- Se₉Au₂Ge(113) surface in #123: ML-r²SCAN adsorption energy E_ads of C at the r2SCAN level 4.06 eV
- GaHfTa₂N₂(101̄2) surface in #194: an ML model of the study of adsorption in HSE06 (starting from r2SCAN's structures) HSE06 adsorption energy of CO -2.37 eV
- AlAu₅(010) surface in #65: ML-RPBE adsorption energy of atomic hydrogen at the GGA-RPBE level 0.38 eV
- Ruddlesden-Popper Sr₃Co₂O₇(001) surface: an ML model of the study of adsorption in HSE06+D4 (starting from r2SCAN's structures) E_ads of OH (HSE06+D4) 1.30 eV
- Ba₉ThCu₂As₂Se₉(100) surface in #15: ML-RPBE energy of adsorption of COOH (GGA-RPBE) -0.43 eV
- KRu₂Sb₂(001) surface in #139: an ML model of the study of adsorption in HSE06 (starting from r2SCAN's structures) ΔE_H* (HSE06) 0.13 eV
- NdSe₂Au₉(210) surface in #141: ML-RPBE adsorption energy of atomic hydrogen at the GGA-RPBE level 0.14 eV
- Fe₃Co₃Si₂(010) surface in #31: an ML model of the study of adsorption in HSE06 (starting from r2SCAN's structures) ΔE_H* (HSE06) -0.81 eV
- Ta₂Cr₂C₃(311̄) surface in #12: ML-r²SCAN CO adsorption energy using the regularized-restored SCAN (r²SCAN) functional -1.66 eV
- Ac3ZnO in Imma, (101) surface: ML-RPBE adsorption energy of atomic hydrogen at the GGA-RPBE level -0.60 eV
- Ta₂MgSe₂O₄(010) surface in #8: an ML model of the study of adsorption in HSE06 (starting from r2SCAN+rVV10's structures) HSE06 adsorption energy of CO -0.92 eV
- HfMn₆Al₆(21̄1̄1) surface in #157: ML-r²SCAN NH₃ adsorption energy using the regularized-restored SCAN (r²SCAN) functional -1.24 eV